Machine-learning estimates, not calculations

Crystal & Theory & Remark & Ideal work of separation (W$_{sep}$) [J/m²] \\
\hline
P-3m1 CaMg2Sb2(0001) on I4/mmm OsAl2(001) & ML-estimated r2SCAN+rVV10 & - & 1.3 \\
film of rhombohedral Ti$_8$C$_5$(0001) on rhombohedral Pt$_3$Te$_4$(0001) & ML-estimated r2SCAN+rVV10 & - & 2.8 \\
film of rhombohedral YOF(0001) on orthorhombic SrH$_2$(001) & ML-estimated r2SCAN+rVV10 & - & 0.7 \\
I4/mmm TiAl3(112) on Pm-3n V3Sn(110) & ML-estimated r2SCAN+rVV10 & - & 4 \\
film of cubic AuZn(111) on cubic YRh$_2$(111) & ML-estimated r2SCAN+rVV10 & - & 3.2 \\
film of tetragonal Fe$_2$B(001) on tetragonal Ca$_4$As$_2$O(001) & ML-estimated r2SCAN+rVV10 & this method failed a lab check: work of separation & 1.5 \\
film of orthorhombic Pd$_3$B(010) on tetragonal CuAl$_2$(110) & ML-estimated r2SCAN+rVV10 & - & 3.6 \\
film of tetragonal MoSi$_2$(110) on cubic GaAs(110) & ML-estimated r2SCAN+rVV10 & this method failed a lab check: work of separation & 1.4 \\